- a-ZrO₂ with a Rh₃Pb metal gate: ML-r2SCAN (remark: a learned potential made the glass) unrelaxed work of separation 0.69 J/m²
- a-HfSiO₄ with a W₃Pt metal gate, with 7 O/nm² at the interface: ML-r2SCAN (remark: a learned potential made the glass) unrelaxed work of separation 1.22 J/m²
- a-ZrO₂ with a Mn₃Mg metal gate: ML-r2SCAN (remark: a learned potential made the glass) unrelaxed work of separation 2.19 J/m²
- a-HfSiO₄ with a BeNb metal gate: ML-r2SCAN (remark: a learned potential made the glass) unrelaxed work of separation 2.14 J/m²
- a-ZrO₂ with a crystalline ScAlN₂ metal gate, with 7 O/nm² at the interface: ML-r2SCAN (remark: a learned potential made the glass) unrelaxed work of separation 4.33 J/m²
- a-Al₂O₃ with an Os₃Al metal gate, with 7 O/nm² at the interface: ML-r2SCAN (remark: a learned potential made the glass) unrelaxed work of separation 2.34 J/m²
- a-HfO₂ with a Ru₃Pb metal gate: ML-r2SCAN (remark: a learned potential made the glass) unrelaxed work of separation 0.37 J/m²
- a-ZrO₂ with a CaZr metal gate, with 4.5 O/nm² at the interface: ML-r2SCAN (remark: a learned potential made the glass) unrelaxed work of separation 3.77 J/m²
- a-ZrO₂ with a MoTi metal gate: ML-r2SCAN (remark: a learned potential made the glass) unrelaxed work of separation 3.88 J/m²
- a-HfSiO₄ with a crystalline TiZrN₂ metal gate, with 4.5 O/nm² at the interface: ML-r2SCAN (remark: a learned potential made the glass) unrelaxed work of separation 3.21 J/m²
- Cu3Os on amorphous ZrO2: ML-r2SCAN (remark: a learned potential made the glass) unrelaxed work of separation 1.36 J/m²
- a-SiO₂ with a largely disordered Al₃Zn metal gate: ML-r2SCAN (remark: a learned potential made the glass) unrelaxed work of separation 0.92 J/m²
- V on amorphous SiO2: ML-r2SCAN (remark: a learned potential made the glass) unrelaxed work of separation 2.70 J/m²
- a-HfO₂ with a Zr₃In metal gate: ML-r2SCAN (remark: a learned potential made the glass) unrelaxed work of separation 2.84 J/m²
- a-HfO₂ with an Ir₃Lu metal gate: ML-r2SCAN (remark: a learned potential made the glass) unrelaxed work of separation 3.26 J/m²
- a-SiO₂ with a Ti₃Nb metal gate: ML-r2SCAN (remark: a learned potential made the glass) unrelaxed work of separation 3.35 J/m²